A fitted model's guesses for real and hypothetical materials (not calculations):

ML-DFT (r2SCAN) predicts that orthorhombic Al₂AuCa (Cmcm, No. 63) has a plasma frequency ωp of 4.59 eV.
ML-DFT (r2SCAN) predicts that a single V ↔ Sc site swap in monoclinic V₂Sc₂C₃ (C2/m, No. 12) (charge: 0) has an energy cost of swapping two nearby atoms of 2.09 eV.
ML-r2SCAN+rVV10 predicts that orthorhombic SnGaInGe₂Te (Pmma, No. 51) has an incompressibility of 50.4 GPa.
ML-r2SCAN+rVV10 with HSE06 band edges gives 1L-HfSe₂/PtTe (remark: this method failed a lab check) a φBn of 0.26 eV.
ML-DFT (r2SCAN) predicts that TiGeF6 (P1) has an electron effective mass m* of 16.7 m₀.
ML-DFT (r2SCAN) gives tetragonal GaCu₃Ca (I4mm, No. 107) an incompressibility of 81 GPa.
ML-DFT (r2SCAN) predicts that Sm2SiO5 (P21/c) has an electron effective mass m* of 1.44 m₀.
ML-DD-RSH-CAM predicts that a Nb_Sr center in monoclinic Cu₄SrBaTe₄ (P2₁/m, No. 11) (remark: further charges may be stable) has an acceptor ionization energy (0/-1) of 1.25 eV.
ML-r2SCAN+U+rVV10 gives the (101̄) facet of monoclinic RbCoO₂ (C2/m, No. 12) an ionization potential of 3.97 eV.
ML-DFT (r2SCAN) gives HfV4Bi8 (P63/mmc) (remark: without LO-TO splitting) a highest-frequency Γ mode without LO–TO splitting of 231 cm^-1.
ML-DFT (r2SCAN) gives triclinic Au₅Ag₂Mg₂ (P1̄, No. 2) a plasma frequency ωp of 6.67 eV.
an ML model of the study of a defect (r2SCAN+rVV10, against HSE06's band edges) gives a Cuᵢ center in monoclinic FeSbTe (P2₁/c, No. 14) (remark: further charges may be stable) an E_f(defect) at EF = (EV + EC)/2 for the most favorable chemical potentials of 1.24 eV.